# Surrogate-model predictions for possibly hypothetical materials (not calculations)

With ML-r2SCAN meta-GGA, we obtain for SrCrB4 (Pbam, orthorhombic) a K0 of 152 GPa.
Calculations on Cr and Pt on each other's sites in Cr5Pt2O12 (C2/m, monoclinic) (charge: 0) with ML-r2SCAN meta-GGA yield an antisite pair formation energy (nearby sites) of 0.29 eV.
Calculations on the (011) surface of B2AlIrO6 (P21/c) with ML-r2SCAN meta-GGA yield a surface energy per unit area of 1.43 J/m^2.
With ML-HSE06 + SOC, we obtain for the GaAsP (68.75% P)/Al0.8125Ga0.1875As0.5625P0.4375 interface, (001) orientation, at the in-plane lattice constant of In0.3125Ga0.6875As (remark: this method failed a lab check) a CBO (Al0.8125Ga0.1875As0.5625P0.4375 − GaAs0.3125P0.6875) of -0.06 eV.
Calculations on the (100) surface of K2SrZn2O4 (C2/m) (from the bulk band edges) with ML-HSE06 hybrid DFT yield an ionization potential (IP) of 4.11 eV.
Calculations on the Zn15RuO16 (001) surface (P4/mmm, tetragonal) with ML-r2SCAN meta-GGA yield a surface energy per unit area of 0.82 J/m^2.
With ML-r2SCAN meta-GGA, we obtain for a v_{Cd}⁰ center in Cd3Ta2O8 (C2/c, monoclinic) (cadmium chemical potential at its upper limit) a defect formation enthalpy ΔHf of 5.75 eV.
Calculations on La3ZrN4 (R-3m, rhombohedral) with ML-r2SCAN meta-GGA yield an estimated energy band gap of 0.00 eV.